Surrogate-model predictions

## HfO2 in Pca21, diffusing P interstitials in charge state +1, polar orthorhombic
surrogate r2SCAN results
diffusion barrier: 1.04 eV

## 4H-SiC in P63mc, Si on C's site next to vanadium (V, which isn't a vacancy) on C's site
ML-HSE06 results
binding energy (positive if they attract) (Fermi level at mid-gap): 0.21 eV

## hexagonal GaN, complex of a Hf atom occupying a Ga site and interstitial Li
estimated HSE06 results
pair binding energy (Hf_Ga(+1) + Li_i(+1) → Hf_Ga–Li_i(+2)): -0.39 eV

## zinc blende gallium arsenide, diffusion of interstitial vanadium, q=0
ML-hybrid DFT (HSE06) results
migration barrier: 1.16 eV

## diamond cubic Si in Fd-3m, single Al atom replacing Si as a nearest neighbour of the Ag_Si substitutional defect
estimated HSE06 results
binding energy (positive if they attract) (between neutral defects): 1.37 eV

## θ-Al2O3 in C2/m, Sn_Al-Y_Al pair
ML-estimated HSE06 results
binding energy (positive if they attract) (Sn_Al(+1) + Y_Al(0) → Sn_Al–Y_Al(+1)): 0.04 eV

## β-Ga2O3 in C2/m, nearest-neighbor pair of a C atom at an interstitial site and La replacing a Ga atom
estimated HSE06 results
remark: shallow levels aren't counted
+2/+1 thermodynamic level (from VBM): 2.36 eV

## HfZrO4 in Pc, interstitial C next to interstitial H, an ordered alloy
ML-HSE06 results
remark: shallow levels aren't counted
ε(-1/-3) above the valence band maximum: 4.44 eV

## monoclinic ZrO2, Sc-on-Zr substitution in the first coordination shell of substitutional Ba on the Zr site
estimated HSE06 results
neutral binding energy: 1.03 eV

## germanium, Pt substituting for Ge paired with a Li_i interstitial
estimated HSE06 results
defect-pair binding energy for Pt_Ge(-1) + Li_i(+1) → Pt_Ge–Li_i(0): 0.53 eV

## zinc-blende InP, Ta_In-Zr_In pair
ML-estimated HSE06 results
fixed-charge binding energy (q = +3): -0.56 eV

## α-SnO, complex of a Fe_Sn substitution and Zn on the Sn site
ML-predicted HSE06 results
remark: shallow levels aren't counted
position of the 0/-1 level above the VBM: 0.37 eV

## CuAu-I ordered InGaAs2, complex of a Li_Ga substitution and O on the As site, an ordered alloy
surrogate HSE06 results
charge-conserving binding energy for Li_Ga(-2) + O_As(+1) → Li_Ga–O_As(-1): 1.56 eV

## diamond, single Sn atom replacing C directly beside the Pt-on-C substitution
ML-predicted HSE06 results
pair binding energy for a Fermi level at mid-gap: 0.83 eV

## hafnon (HfSiO4), first-neighbour pair formed by the Ge-on-Si substitution and a single Sn atom replacing Hf
ML-HSE06 results
remark: shallow levels aren't counted
-2/-3 level relative to the VBM: 6.99 eV

## quartz (SiO2) in P3221, Te substituting for O immediately neighbouring a vacancy on the Si sublattice
ML-predicted HSE06 results
remark: shallow levels aren't counted
0/-1 thermodynamic level (from VBM): 5.14 eV